| Crystal | Symmetry | Theory | Resistivity at 300 K [μΩ cm] |
|---|---|---|---|
| monoclinic La<sub>3</sub>Ir<sub>2</sub>Pd<sub>3</sub>Pt<sub>4</sub> | P2<sub>1</sub>/c | ML-r2SCAN meta-GGA | 63 |